Surrogate-model predictions

When Ba3P2O8(0001) with a Sn(100) overlayer is calculated with surrogate r2SCAN+rVV10 (remark: this method failed a lab check: work of separation), the interfacial work of separation is 0.3 J/m2. When LiPd(0001) with a SrHg(110) overlayer is calculated with surrogate r2SCAN+rVV10, the interfacial work of separation is 2.4 J/m2. We ran surrogate r2SCAN+rVV10 on Pm-3m BaZrO3(100) on Fddd Ag2SO4(001) and found that its interfacial work of separation is 1.09 J/m2. When SrF2(110) with a K2MgH4(001) overlayer is calculated with surrogate r2SCAN+rVV10, the interfacial work of separation is 0.59 J/m2. When PtIn2(110) with a SiTe2(01-11) overlayer is calculated with surrogate r2SCAN+rVV10, the interfacial work of separation is 1.04 J/m2. We ran surrogate r2SCAN+rVV10 on MgAu(100) with a VN(100) overlayer and found that its interfacial work of separation is 1.6 J/m2. When Fm-3m PbS(110) on P42/mnm MgF2(110) is calculated with surrogate r2SCAN+rVV10, the interfacial work of separation is 0.36 J/m2. When HfH2(101) with a HoS(100) overlayer is calculated with surrogate r2SCAN+rVV10, the interfacial work of separation is 1.36 J/m2. When TbVO4(100) with a cubic HfO2(111) overlayer is calculated with surrogate r2SCAN+rVV10, the interfacial work of separation is 1.39 J/m2. When P63/mmc Os(10-11) on P63/mmc Zn(0001) is calculated with surrogate r2SCAN+rVV10, the interfacial work of separation is 3.93 J/m2. We ran surrogate r2SCAN+rVV10 on Li2S(110) with a Sn(100) overlayer (remark: this method failed a lab check: work of separation) and found that its interfacial work of separation is 0.49 J/m2. We ran surrogate r2SCAN+rVV10 on P6222 TaGe2(10-10) on I4/mmm TiGa3(101) and found that its interfacial work of separation is 2.95 J/m2.